monoclinic BaAg(PO3)2 (No. 15) was studied in ML-r2SCAN meta-GGA (remark: without LO-TO splitting), where its top zone-centre optical mode equals 1206 cm-1. Within ML-r2SCAN meta-GGA, orthorhombic Li2Cu7V3Te12 (No. 37) (remark: without LO-TO splitting) is found to have a top zone-centre optical mode of 367 cm-1. orthorhombic Cr2Fe4SbO9 (No. 35) was studied in ML-r²SCAN0 (remark: without LO-TO splitting), where its top zone-centre optical mode equals 708 cm-1. WF4 (P21/c) was studied in ML-r²SCAN+rVV10 (remark: without LO-TO splitting), where its top zone-centre optical mode equals 701 cm-1. orthorhombic Cs3PSeS3 (No. 22) was studied in ML-r2SCAN meta-GGA (remark: without LO-TO splitting), where its top zone-centre optical mode equals 528 cm-1. Y16Mo15SbO48 (P-1) was studied in ML-r²SCAN+U (remark: without LO-TO splitting), where its top zone-centre optical mode equals 677 cm-1. Within ML-r²SCAN+rVV10, Ho2Se5O11 (Ama2) (remark: without LO-TO splitting) is found to have a top zone-centre optical mode of 889 cm-1. NaPrRuH6 (F-43m) was studied in ML-r2SCAN meta-GGA (remark: without LO-TO splitting), where its top zone-centre optical mode equals 1858 cm-1.